Values estimated by a neural network for materials that may not exist

Crystal & Space group & Case & Method & Result \\
\hline
BeAl$_2$C$_2$ & R3m & - & ML-r²SCAN+rVV10 & lattice contribution to the thermal conductivity at room temperature (directional average, single isotope per element, r2SCAN + BTE) 44 W/m·K \\
CaI2 & P63/mmc & at 300 K & ML-r²SCAN+rVV10 & κ$_{lat}$ without phonon-isotope scattering 2.0 W/m·K \\
BeN$_2$ & I4$_1$22 & temperature: 300 & ML-r²SCAN+rVV10 & lattice contribution to the thermal conductivity at room temperature (directional average, single isotope per element, r2SCAN + BTE) 47 W/m·K \\
LaAuS$_2$ & C2/m & at 300 K & ML-r²SCAN+rVV10 & κ$_{lat}$ without phonon-isotope scattering 2.9 W/m·K \\
La$_4$Hf$_3$O$_{12}$ & Pc & at 300 K & ML-r²SCAN & κ$_{lat}$ without phonon-isotope scattering 1.8 W/m·K \\
SeCl$_2$ & P2$_1$/c & at 300 K & ML-r²SCAN+rVV10 & κ$_{lat}$ without phonon-isotope scattering 0.8 W/m·K \\
Sr$_2$SiS$_4$ & P2$_1$/m & at 300 K & ML-r²SCAN & κ$_{lat}$ without phonon-isotope scattering 1.0 W/m·K \\
Ni(ClO$_4$)$_2$ & R$\bar{3}$ & at 300 K & ML-r²SCAN & κ$_{lat}$ without phonon-isotope scattering 2.1 W/m·K \\
BaH$_2$ & Ccce & at 300 K & ML-r²SCAN & κ$_{lat}$ without phonon-isotope scattering 6 W/m·K \\
Ca2ZnSb2 & Ibam & at 300 K & ML-r²SCAN+rVV10 & κ$_{lat}$ without phonon-isotope scattering 1.9 W/m·K \\
CuReS$_4$ & Pmma & temperature: 300 & ML-r²SCAN+rVV10 & lattice contribution to the thermal conductivity at room temperature (directional average, single isotope per element, r2SCAN + BTE) 10 W/m·K \\
Na$_4$RuH$_6$ & P4/mnc & at 300 K & ML-r²SCAN & κ$_{lat}$ without phonon-isotope scattering 2.9 W/m·K \\
Sr$_2$ScCr$_3$S$_8$ & R$\bar{3}$m & at 300 K & ML-r²SCAN & κ$_{lat}$ without phonon-isotope scattering 5 W/m·K \\
RaCaHIO & P$\bar{1}$ & at 300 K & ML-r²SCAN+rVV10 & κ$_{lat}$ without phonon-isotope scattering 1.6 W/m·K \\
Ba2CuScO4 & P4/mmm & at 300 K & ML-r²SCAN & κ$_{lat}$ without phonon-isotope scattering 4 W/m·K \\
Zn$_3$NdGaO$_6$ & R3m & - & ML-r²SCAN & lattice contribution to the thermal conductivity at room temperature (directional average, single isotope per element, r2SCAN + BTE) 11 W/m·K \\